Machine-learning estimates, not calculations

compound, case, theory, remark, ε(+2/+1) above the valence band maximum [eV]
3C-SiC, F-on-Si substitution and S on the C sublattice on neighbouring sites, ML-predicted HSE06, shallow levels aren't counted, 0.81